Task: estimate the ML-HSE06 + spin-orbit coupling result for the GaAs₀.₇₅P₀.₂₅/In₀.₂₅Ga₀.₇₅As interface on a (001) GaAs₀.₈₁₂₅P₀.₁₈₇₅ substrate (remark: this method failed a lab check).
Answer: valence band step from In₀.₂₅Ga₀.₇₅As to GaAs₀.₇₅P₀.₂₅ -0.25 eV

Q: What does ML-HSE06 + spin-orbit coupling give for the Si₀.₁₅₆₂₅Ge₀.₈₄₃₇₅/AlAs interface on a (110) Ge substrate (remark: this method failed a lab check)?
A: The valence band step from AlAs to Si₀.₁₅₆₂₅Ge₀.₈₄₃₇₅ is 1.16 eV.

Q: What does ML-HSE06 + spin-orbit coupling give for the Si₀.₃₄₃₇₅Ge₀.₆₅₆₂₅/Si₀.₃₄₃₇₅Ge₀.₅₆₂₅Sn₀.₀₉₃₇₅ interface on a (001) GaAs substrate (remark: this method failed a lab check)?
A: The valence band step from Si₀.₃₄₃₇₅Ge₀.₅₆₂₅Sn₀.₀₉₃₇₅ to Si₀.₃₄₃₇₅Ge₀.₆₅₆₂₅ is -0.14 eV.

Q: What does ML-HSE06 + spin-orbit coupling give for the ZnTe/Al₀.₅Ga₀.₅As₀.₇₅Sb₀.₂₅ interface on a (110) InAs₀.₆₈₇₅P₀.₃₁₂₅ substrate (remark: this method failed a lab check)?
A: The valence band step from Al₀.₅Ga₀.₅As₀.₇₅Sb₀.₂₅ to ZnTe is -0.22 eV.

Task: estimate the ML-HSE06 + spin-orbit coupling result for the Al₀.₈₇₅Ga₀.₁₂₅Sb/AlAs₀.₃₁₂₅Sb₀.₆₈₇₅ interface on a (001) In₀.₂₅Ga₀.₇₅Sb substrate (remark: this method failed a lab check).
Answer: valence band step from AlAs₀.₃₁₂₅Sb₀.₆₈₇₅ to Al₀.₈₇₅Ga₀.₁₂₅Sb 0.07 eV

Q: What does ML-HSE06 + spin-orbit coupling give for the In₀.₀₆₂₅Al₀.₄₃₇₅Ga₀.₅As₀.₆₈₇₅Sb₀.₃₁₂₅/Al₀.₁₂₅Ga₀.₈₇₅Sb interface on a (110) InP substrate (remark: this method failed a lab check)?
A: The valence band step from Al₀.₁₂₅Ga₀.₈₇₅Sb to In₀.₀₆₂₅Al₀.₄₃₇₅Ga₀.₅As₀.₆₈₇₅Sb₀.₃₁₂₅ is -0.74 eV.

Task: estimate the ML-HSE06 + spin-orbit coupling result for the Al₀.₁₈₇₅Ga₀.₈₁₂₅N/In₀.₀₆₂₅Al₀.₃₇₅Ga₀.₅₆₂₅N interface on a (0001) GaN substrate (remark: this method failed a lab check).
Answer: valence band step from In₀.₀₆₂₅Al₀.₃₇₅Ga₀.₅₆₂₅N to Al₀.₁₈₇₅Ga₀.₈₁₂₅N 0.04 eV

Task: estimate the ML-HSE06 + spin-orbit coupling result for Mg0.3125Zn0.6875O/In0.1875Al0.4375Ga0.375N on ZnO(0001) (remark: this method failed a lab check).
Answer: valence band step from In₀.₁₈₇₅Al₀.₄₃₇₅Ga₀.₃₇₅N to Mg₀.₃₁₂₅Zn₀.₆₈₇₅O -0.11 eV

Task: estimate the ML-HSE06 + spin-orbit coupling result for AlAs0.5P0.5/GaAs on Al0.5Ga0.5P(001) (remark: this method failed a lab check).
Answer: valence band step from GaAs to AlAs₀.₅P₀.₅ -0.93 eV

Q: What does ML-HSE06 + spin-orbit coupling give for the In₀.₉₃₇₅Ga₀.₀₆₂₅As/InAs₀.₀₆₂₅P₀.₉₃₇₅ interface on a (001) InP substrate (remark: this method failed a lab check)?
A: The valence band step from InAs₀.₀₆₂₅P₀.₉₃₇₅ to In₀.₉₃₇₅Ga₀.₀₆₂₅As is 0.53 eV.

Q: What does ML-HSE06 + spin-orbit coupling give for the AlAs₀.₅₆₂₅P₀.₄₃₇₅/Si₀.₄₃₇₅Ge₀.₅₆₂₅ interface on a (001) GaP substrate (remark: this method failed a lab check)?
A: The valence band step from Si₀.₄₃₇₅Ge₀.₅₆₂₅ to AlAs₀.₅₆₂₅P₀.₄₃₇₅ is -1.05 eV.

Task: estimate the ML-HSE06 + spin-orbit coupling result for the GaAs₀.₅Sb₀.₅/Al₀.₃₁₂₅Ga₀.₆₈₇₅As₀.₆₈₇₅P₀.₃₁₂₅ interface on a (001) GaAs substrate (remark: this method failed a lab check).
Answer: valence band step from Al₀.₃₁₂₅Ga₀.₆₈₇₅As₀.₆₈₇₅P₀.₃₁₂₅ to GaAs₀.₅Sb₀.₅ 0.93 eV